* monolayer Sb2Te3 on Cu3Au(111): ML-r2SCAN+rVV10 with HSE06 band edges (remark: this method failed a lab check) electron barrier -0.26 eV
* Bi2Se3 monolayer contacted by Pd(100): ML-r2SCAN+rVV10 with HSE06 band edges (remark: this method failed a lab check) electron barrier -0.47 eV
* HfS2 monolayer contacted by Cu(110): ML-r2SCAN+rVV10 with HSE06 band edges (remark: this method failed a lab check) electron barrier 0.27 eV
* monolayer BiOI on Cd(10-10): ML-r2SCAN+rVV10 with HSE06 band edges (remark: this method failed a lab check) electron barrier -0.42 eV
* WSe2 monolayer contacted by MoSi2(110): ML-r2SCAN+rVV10 with HSE06 band edges (remark: this method failed a lab check) electron barrier 0.58 eV
* monolayer WSSe (Se side down) on PdBi2: ML-r2SCAN+rVV10 with HSE06 band edges (remark: this method failed a lab check) electron barrier 0.66 eV
* monolayer MoSe2 on CoSi2(111): ML-r2SCAN+rVV10 with HSE06 band edges (remark: this method failed a lab check) electron barrier 1.23 eV
* MoSSe monolayer (Se side down) contacted by VN(100): ML-r2SCAN+rVV10 with HSE06 band edges (remark: this method failed a lab check) electron barrier 0.45 eV
* PtS2 monolayer contacted by Pt3Sn(111): ML-r2SCAN+rVV10 with HSE06 band edges (remark: this method failed a lab check) electron barrier 1.05 eV
* MoS2 monolayer contacted by CuZn(110): ML-r2SCAN+rVV10 with HSE06 band edges (remark: this method failed a lab check) electron barrier 0.47 eV
* BiOI monolayer contacted by RuAl(110): ML-r2SCAN+rVV10 with HSE06 band edges (remark: this method failed a lab check) electron barrier -0.47 eV
* GaTe monolayer contacted by TiTe2: ML-r2SCAN+rVV10 with HSE06 band edges (remark: this method failed a lab check) electron barrier 1.33 eV